Estimates, from a fitted model

Columns: ML-estimated band gap [electron volts]; ML-estimated θ_D [K]; ML-estimated melting point [kelvins]; ML-estimated energy of formation [eV/at.]; ML-estimated static dielectric constant
BaBe₂P₂ [P-3m1, trigonal] 1.2, 438, 1895, -0.84, 17.9
SbHgAgS₃ 1.8, 155, 790, -0.24, 26.6
Tl₂Cr₃CuSe₆ 0.59, 198, 1177, -0.61, 20.6
LuNb0.03Ta0.97O4 5.0, 382, 2192, -3.52, 16.8
K₀.₉₇Cs₀.₀₃LiTe 3.0, 209, 1098, -1.23, 8.4
Li₂CdGeSe₄ 2.2, 227, 1047, -0.86, 8.8
Tl₂Al₆Si₃Se₁₄ 2.5, 205, 1116, -0.85, 11.0
AsRhS 1.3, 430, 1635, -0.73, 20.1
Mg₃PN 1.6, 652, 1733, -0.90, 19.9
CsCuMnTe₂ 1.8, 162, 1181, -0.71, 10.7
K₆Li₂Re₂O₁₁ 2.8, 295, 1074, -1.98, 9.7
AlCrO₃ 3.7, 819, 2409, -2.91, 12.6
Sr₁.₈Ca₀.₂In₂O₅ 3.5, 357, 1896, -2.44, 14.2
BiC2IO5 2.9, 219, 821, -1.20, 12.0
Li₂S₀.₉₅O₀.₀₅ 4.4, 588, 1572, -1.53, 7.8
Ca3GaSb3 0.71, 246, 1355, -0.92, 18.4